Surrogate-model predictions

## TbAs(100)/HgCdO$_2$(100)
estimated r2SCAN+rVV10 results
remark: this method failed a lab check: work of separation
work of separation: 1.49 J/m^2

## Mo$_5$Si$_3$(110)/Pd$_3$Sn(110)
estimated r2SCAN+rVV10 results
work of separation: 3.87 J/m^2

## Cr(110) on Ta2Si(101) (CuAl2 structure)
estimated r2SCAN+rVV10 results
remark: this method has passed no lab check, and failed one on pairs that react
work of separation: 4.66 J/m^2

## Bi$_2$Ru$_2$O$_7$(111)/K(111)
estimated r2SCAN+rVV10 results
work of separation: 1.72 J/m^2

## ZrO2-terminated BaZrO$_3$(001) with a Ce(001) overlayer
estimated r2SCAN+rVV10 results
remark: this method failed a lab check: a work of adhesion's change between two substrates
work of separation: 1.59 J/m^2

## P6/mmm CoSn(10-10) on P63/mmc Zr(0001)
estimated r2SCAN+rVV10 results
work of separation: 3.6 J/m^2

## SrS(100)/YPO$_4$(110)
estimated r2SCAN+rVV10 results
work of separation: 0.51 J/m^2

## Pd$_3$Sn(111)/Ag$_2$SO$_4$(001)
estimated r2SCAN+rVV10 results
remark: this method failed a lab check: work of separation
work of separation: 1.17 J/m^2

## Ag(111)/Te(10-10)
estimated r2SCAN+rVV10 results
remark: this method failed a lab check: work of separation
work of separation: 0.86 J/m^2

## BaZnOS(110)/YCuS$_2$(001)
estimated r2SCAN+rVV10 results
work of separation: 0.92 J/m^2

## AgCuS(100)/CsN$_3$(100)
estimated r2SCAN+rVV10 results
work of separation: 0.4 J/m^2

## ScSb(100)/LiRhO$_2$(10-14)
estimated r2SCAN+rVV10 results
remark: this method failed a lab check: work of separation
work of separation: 1.72 J/m^2